Estimated by a model fitted to DFT

| compound | theory | remark | work of separation W_sep [J m-2] |
|---|---|---|---|
| hexagonal Cr2AlC (0001)/rhombohedral RbSmSe2 (10-14) interface | surrogate r2SCAN+rVV10 | this method failed a lab check: work of separation | 1.77 |
| Im-3m Mo(110) on R-3m KTbS2(10-14) | surrogate r2SCAN+rVV10 | this method failed a lab check: work of separation | 1.72 |
| B2 TiTc (111)/B2 VTc (100) interface | surrogate r2SCAN+rVV10 | - | 5.66 |
| Pb (001)/MoSi-terminated Mo3Si (001) interface | surrogate r2SCAN+rVV10 | this method has passed no lab check, and failed one on pairs that react | 1.74 |
| tetragonal Hf3Ge2 (100)/cubic SrHg (100) interface | surrogate r2SCAN+rVV10 | - | 1.93 |
| Pm-3m SmRh(110) on I4/mmm Cs2HgO2(001) | surrogate r2SCAN+rVV10 | this method failed a lab check: work of separation | 1.03 |
| bcc Mo (110)/cubic MgSe (100) interface | surrogate r2SCAN+rVV10 | this method failed a lab check: work of separation | 1.63 |
| orthorhombic PdS2 (001)/rhombohedral PrAlO3 (01-12) interface | surrogate r2SCAN+rVV10 | - | 0.88 |
| hexagonal TaSi2 (0001)/B2 TbMg (111) interface | surrogate r2SCAN+rVV10 | - | 2.69 |
| tetragonal Sr3Ti2O7 (001)/orthorhombic Na3AgO2 (001) interface | surrogate r2SCAN+rVV10 | - | 0.98 |
| Fm-3m Al(100) on P-3m1 Ti2O(01-11) | surrogate r2SCAN+rVV10 | - | 2.58 |
| AlB2-type YSi2 (10-10)/orthorhombic BaZnF4 (010) interface | surrogate r2SCAN+rVV10 | this method failed a lab check: work of separation | 0.43 |
| Pm-3n Mo3Ge(111) on R-3 CrI3(0001) | surrogate r2SCAN+rVV10 | this method failed a lab check: work of separation | 1.57 |
| tetragonal HfO2 (001)/ferroelectric orthorhombic ZrO2 (100) interface | surrogate r2SCAN+rVV10 | - | 3.69 |
| Fm-3m YSe(100) on P63/mmc Zr(10-11) | surrogate r2SCAN+rVV10 | - | 1.76 |
| tetragonal Nb4O5 (101)/tetragonal KAgO (110) interface | surrogate r2SCAN+rVV10 | this method failed a lab check: work of separation | 1.53 |
| tetragonal LaOBr (001)/tetragonal AgLaOS (001) interface | surrogate r2SCAN+rVV10 | - | 0.55 |
| fcc Pt (111)/cubic YZn (111) interface | surrogate r2SCAN+rVV10 | - | 4.33 |
| orthorhombic ScAlN2 (110) [wurtzite (10-10)]/orthorhombic CrSBr (001) interface | surrogate r2SCAN+rVV10 | - | 0.44 |
| B2 PrMg (100)/tetragonal FeNi (100) interface | surrogate r2SCAN+rVV10 | - | 3.21 |
| rhombohedral BaTiF6 (01-12)/cubic BaTe (100) interface | surrogate r2SCAN+rVV10 | - | 0.4 |
| fcc Cu (111)/hexagonal BaAgP (11-20) interface | surrogate r2SCAN+rVV10 | this method failed a lab check: work of separation | 1.85 |
| cubic Co2MnSi (110)/C15 HfMo2 (110) interface | surrogate r2SCAN+rVV10 | - | 4.26 |
| hexagonal WB2 (10-12)/wurtz-stannite Cu2ZnSiS4 (010) interface | surrogate r2SCAN+rVV10 | this method failed a lab check: work of separation | 1.25 |
| SiC (110) (F-43m)/orthorhombic InOF (101) interface | surrogate r2SCAN+rVV10 | - | 2.91 |
| tetragonal SnO2 (101)/tetragonal KAgO (101) interface | surrogate r2SCAN+rVV10 | - | 0.91 |
| cubic Fe (110)/antiperovskite Ti3AlN (110) interface | surrogate r2SCAN+rVV10 | - | 4.65 |
| α-V2C (110)/orthorhombic Cd2GeAs4 (001) interface | surrogate r2SCAN+rVV10 | this method failed a lab check: work of separation | 3.4 |
| perovskite Ti3AlC (110)/rhombohedral IrF3 (10-14) interface | surrogate r2SCAN+rVV10 | this method failed a lab check: work of separation | 5.87 |
| trigonal MgI2 (0001)/rhombohedral B (01-12) interface | surrogate r2SCAN+rVV10 | - | 0.28 |
| monoclinic TiS3 (10-1)/tetragonal BaAu2O4 (112) interface | surrogate r2SCAN+rVV10 | - | 1.77 |
| fcc Pt (110)/half-Heusler LiAlGe (110) interface | surrogate r2SCAN+rVV10 | this method failed a lab check: work of separation | 3.94 |